# Properties predicted by machine learning for real and hypothetical materials (not simulated directly)

Calculations on BiHfSbO6 (P-31c) with ML-HSE yield a predicted direct band gap with SOC of 3.20 eV.

Calculations on monoclinic AlAs3Se6 (P21/m, #11) with ML-r²SCAN+rVV10 yield a predicted direct band gap with SOC of 0.78 eV.

Calculations on orthorhombic GaO3Sb (Pnma, #62) with ML-r²SCAN yield a predicted direct band gap with SOC of 2.96 eV.

With ML-HSE, we obtain for rhombohedral Cl8Cs3I16In6K3 (R-3, #148) a predicted direct band gap with SOC of 2.82 eV.

With ML-HSE, we obtain for rhombohedral Au3ClHfO7Pb2 (R-3, #148) a predicted direct band gap with SOC of 2.62 eV.

Calculations on monoclinic KSb2TlZn2 (P21, #4) with ML-r²SCAN+rVV10 yield a predicted direct band gap with SOC of 0.54 eV.

Calculations on monoclinic AcBBaS4 (P21/m, #11) with ML-r²SCAN yield a predicted direct band gap with SOC of 2.87 eV.

Calculations on Tl3IrCl6 (P21/c) with ML-HSE yield a predicted direct band gap with SOC of 2.94 eV.